amorphous SiTiHfOx (Si:Ti:Hf = 58:30:12) / ML-r2SCAN (remark: a learned potential made the glass) / low-frequency dielectric constant: 8
amorphous In0.5Sn0.22Ga0.18Zn0.1O1.56 / ML-r2SCAN (remark: a learned potential made the glass) / low-frequency dielectric constant: 15